Rough figures, taken from calculations and perturbed at random

According to approximate HSE06, C on O's site next to Ti on Hf's site in HfO2 (Pca21) (remark: the host may rearrange around C_O–Ti_Hf(+6); C_O–Ti_Hf(+6) may not be converged; the host may rearrange around C_O–Ti_Hf(+4)) has an E_CBM - E(6+/4+) of 3.93 eV.

According to approximate HSE06, a vacancy of Si next to interstitial H in 3C-SiC (F-43m) (remark: v_Si–H_i can rearrange into a lower defect) has an E_CBM - E(0/1-) of 0.76 eV.

According to approximate HSE06, a N-on-O substitution next to Si on the Hf site in HfSiO4 (hafnium silicate) (I41/amd) (remark: N_O–Si_Hf(+4) may not be converged) has an E_CBM - E(4+/3+) of 6.28 eV.

According to approximate HSE06, a tungsten divacancy in tungstenite (tungsten disulfide) (P63/mmc) (remark: v_W–v_W(-2) may not be converged; the host may rearrange around v_W–v_W(-1)) has an E_CBM - E(1-/2-) of 0.68 eV.

According to approximate HSE06, Ge at a substitutional site next to interstitial C in cubic diamond (carbon) has an E_CBM - E(0/1-) of 2.27 eV.

According to approximate HSE06, S at a substitutional site next to O at an interstitial site in diamond cubic silicon has a donor ionization energy (1+/0) of 0.45 eV.